Surrogate-model predictions

Li(110)/ZnSb(001) / ML-estimated r2SCAN+rVV10 (remark: this method failed a lab check: work of separation) / work of separation: 1.31 J/m²
P63/mmc Sm(0001) on Pnma Cr3C(011) / ML-estimated r2SCAN+rVV10 / work of separation: 3.62 J/m²
Y2Ti2O7(100)/CaWO4(001) / ML-estimated r2SCAN+rVV10 / work of separation: 1.32 J/m²
Fm-3m Na2Se(111) on P63/mmc MnTe(0001) / ML-estimated r2SCAN+rVV10 / work of separation: 0.29 J/m²